Machine-learning estimates, not calculations

compound	method	remark	work of separation W<sub>sep</sub> [J/m2]
W(110)–NiGe(111) interface	ML-predicted r2SCAN+rVV10	this method has passed no lab check, and failed one on pairs that react	4.2
cubic SrHg(110)/orthorhombic Rb<sub>2</sub>PtS<sub>2</sub>(011)	ML-predicted r2SCAN+rVV10	this method failed a lab check: work of separation	0.5
cubic AuZn(110)/cubic ZrO<sub>2</sub>(110)	ML-predicted r2SCAN+rVV10	this method failed a lab check: work of separation	1.3
rock-salt PaAs(100)/zinc-blende ZnTe(100)	ML-predicted r2SCAN+rVV10	this method failed a lab check: work of separation	0.8
tetragonal Fe<sub>2</sub>B(001)/tetragonal TiGa<sub>3</sub>(001)	ML-predicted r2SCAN+rVV10	-	4.4
cubic ScSe(100)/ilmenite-type CaSnO<sub>3</sub>(0001)	ML-predicted r2SCAN+rVV10	this method failed a lab check: work of separation	0.8
F-43m BeSe(111)A on R3m InSe(0001)	ML-predicted r2SCAN+rVV10	-	0.3
rutile RuO<sub>2</sub>(110)/bcc W(110)	ML-predicted r2SCAN+rVV10	-	3.9
P-62m TaN(10-10) on P63/mmc Ti3Al(20-21)	ML-predicted r2SCAN+rVV10	-	5.3
rock-salt CdO(100)/cubic K<sub>2</sub>PdCl<sub>6</sub>(110)	ML-predicted r2SCAN+rVV10	-	0.4
CuAu(101)–Mo<sub>2</sub>C(110) interface	ML-predicted r2SCAN+rVV10	this method has passed no lab check, and failed one on pairs that react	3.2
Pnma GdAlO3(100) on P42/mnm TiO2(100)	ML-predicted r2SCAN+rVV10	-	1.2